Machine-learning estimates, not calculations

α-GaN, Se on N's site next to Sn on Ga's site / ML-HSE06 / fixed-charge binding energy (q = +2) -0.85 eV
bixbyite In2O3 (Ia-3), nearest-neighbor pair of an O vacancy and an As_O substitution / ML-predicted HSE06 / binding energy of the neutral pair 2.13 eV
α-quartz SiO2, complex of Ca at a Si site and Zr substituting for Si / ML-predicted HSE06 / binding energy (positive if they attract) (Ca_Si(-1) + Zr_Si(0) → Ca_Si–Zr_Si(-1)) 0.48 eV
InGaZnO4 (P2/m), Ge_Zn-Si_In pair, an ordered alloy / surrogate HSE06 / binding energy at E_F = mid-gap -0.43 eV
anatase TiO2, substitutional lithium on the titanium sublattice next to a titanium atom at an interstitial site / ML-estimated HSE06 / binding energy (attraction positive) for Li_Ti(-1) + Ti_i(+4) → Li_Ti–Ti_i(+3) 1.46 eV
β-Ga2O3, first-neighbour pair formed by the Ti_Ga substitutional defect and Fe substituting for Ga / ML-estimated HSE06 / binding energy (positive if they attract) (between neutral defects) 0.29 eV
2H-MoS2 (P63/mmc), O at a site normally held by S paired with Mg at a site normally held by Mo at nearest-neighbour distance / ML-predicted HSE06 / defect-pair binding energy for Mg_Mo(-1) + O_S(0) → Mg_Mo–O_S(-1) 0.74 eV
wurtzite AlN, N_Al substitution next to a N interstitial / ML-predicted HSE06 / complex binding energy, N_Al(-1) + N_i(-1) → N_Al–N_i(-2) 2.64 eV
diamond-cubic Ge (Fd-3m), B on Ge's site next to Zn on Ge's site / ML-HSE06 / binding energy with pair and constituents neutral -0.6 eV
ferroelectric orthorhombic HfO2, Be on the Hf site paired with S replacing an O atom / surrogate HSE06 / binding energy of the neutral pair 4.14 eV
wurtzite BeO, vacant Be site and W substituting for Be side by side / ML-estimated HSE06 / equilibrium binding energy at the conduction band's bottom -1.86 eV
4H-SiC, 1NN complex of Al substituting for C with substitutional Al on the Si site / ML-HSE06 / complex binding energy with E_F at the valence band's top 1.5 eV
fluorite CeO2, Hf_Ce-Sn_Ce complex / estimated HSE06 / charge-neutral pair binding energy 0.21 eV
silicon, first-neighbour pair formed by the Na_i defect and Zn on the Si sublattice / ML-estimated HSE06 / neutral-state association energy 1.58 eV
2H-WS2 (P63/mmc), substitutional titanium on the tungsten sublattice beside a bromine atom occupying a sulfur site / estimated HSE06 / binding energy at E_F = mid-gap 1.26 eV
Hf0.5Zr0.5O2 in hafnia's polar orthorhombic form, with Hf and Zr in alternate (001) planes, B on Hf's site next to Ti on Hf's site / surrogate HSE06 / binding energy (attraction positive) for B_Hf(-2) + Ti_Hf(-2) → B_Hf–Ti_Hf(-4) -0.14 eV
tetragonal SrTiO3, As on the Ti sublattice and Se on the O sublattice on neighbouring sites / ML-predicted HSE06 / charge-neutral pair binding energy 0.32 eV
In0.5Ga0.5As, with In and Ga in alternate (001) planes (the real alloy is mostly random), 1NN complex of the Nb-on-In substitution with B substituting for In / surrogate HSE06 / binding energy with pair and constituents neutral 0.04 eV
cubic Sc2O3 (Ia-3), C_Sc-V_O pair / estimated HSE06 / association energy for C_Sc(+1) + v_O(0) → C_Sc–v_O(+1) 1.52 eV
MgO (Fm-3m), substitutional Li on the Mg site and one Ca atom in place of a host Mg atom on neighbouring sites / ML-predicted HSE06 / binding energy (positive if they attract) (Ca_Mg(0) + Li_Mg(-1) → Ca_Mg–Li_Mg(-1)) 0.08 eV
rhombohedral LaAlO3 (R-3c), complex of a single Fe atom replacing La and the Sn-on-Al substitution at nearest-neighbour separation / ML-HSE06 / binding energy for all-neutral constituents 2.7 eV
wurtzite ZnO, Nb in place of one Zn atom beside Ga on the Zn site / ML-estimated HSE06 / binding energy (positive if they attract) (Ga_Zn(+1) + Nb_Zn(+2) → Ga_Zn–Nb_Zn(+3)) -0.86 eV
beta-Si3N4 (P63/m), interstitial vanadium next to substitutional oxygen on the nitrogen site / surrogate HSE06 / E_b ((O_N–vanadium_i) (q = -1) formed from O_N (q = -1) + vanadium_i (q = 0), isolated defects minus complex) 1.73 eV
C (Fd-3m), Bi_C-Cr_i pair / ML-predicted HSE06 / binding energy (attraction positive) for Bi_C(0) + Cr_i(+1) → Bi_C–Cr_i(+1) 2.33 eV